These calculated values have been blurred a little, so none is exact.

For the Si0.5Ge0.5/Si(111) interface containing H interstitials (sheet concentration of 1.95×10¹⁴ atoms/cm²) (remark: the alloy is an ordered stand-in), we find the approximate r2SCAN ΔE_seg (Si0.5Ge0.5 bulk → interface) to be -0.04 eV.
Our approximate HSE06 estimate of the ΔE_seg (In0.25Ga0.75N bulk → interface) for As in place of N at the interface of In0.25Ga0.75N on GaN(0001) (2.85×10¹⁴ per cm²) is -0.23 eV.
Note on Li as an interstitial at the interface of Si0.75Ge0.25 on Si(110) (0.6×10¹⁴ per cm²) (remark: the alloy is an ordered stand-in): segregation energy from bulk Si with approximate r2SCAN is about -0.1 eV.
The approximate r2SCAN data give the ΔE_seg (In0.5Al0.5As bulk → interface) for Zn in place of Al, Ga or In at the interface of In0.5Al0.5As on In0.5Ga0.5As(001) (0.72×10¹⁴ per cm²) as -0.15 eV.
Going by approximate r2SCAN, the segregation energy from bulk Ge for substitutional Be on Ge or Si sites at the Si0.5Ge0.5/Ge(001) interface (sheet concentration of 0.78×10¹⁴ atoms/cm²) (remark: the alloy is an ordered stand-in) should be about 0.00 eV.
For substitutional Ga on Ge or Si sites at the Si0.5Ge0.5/Ge(001) interface (sheet concentration of 1.55×10¹⁴ atoms/cm²) (remark: the alloy is an ordered stand-in), the approximate HSE06 ΔE_seg (Si0.5Ge0.5 bulk → interface) is -0.18 eV.
The approximate HSE06 segregation energy from bulk Si for the GaP/Si(001) interface containing F interstitials (sheet concentration of 1.69×10¹⁴ atoms/cm²) is -0.35 eV.
Method: approximate r2SCAN; property: ΔE_seg (InP bulk → interface); structure: As- or P-site C at the In0.5Ga0.5As-on-InP(001) interface (sheet concentration of 0.72×10¹⁴ atoms/cm²); value: -0.3 eV.
At the approximate HSE06 level, the segregation energy from bulk Si for the Ge/Si(111) heterostructure with an interfacial Ge or Si atom replaced by Sn (sheet concentration of 1.95×10¹⁴ atoms/cm²) is -0.11 eV.
In this work, the segregation energy from bulk Si for Cl as an interstitial at the interface of Ge on Si(001) (1.69×10¹⁴ per cm²) (remark: another sort of site lies lower) at the approximate HSE06 level is -0.1 eV.
The ΔE_seg (Si0.75Ge0.25 bulk → interface) that approximate r2SCAN assigns to the Si0.75Ge0.25/Si(001) interface containing H interstitials (sheet concentration of 1.69×10¹⁴ atoms/cm²) (remark: the alloy is an ordered stand-in) is about 0.0 eV.
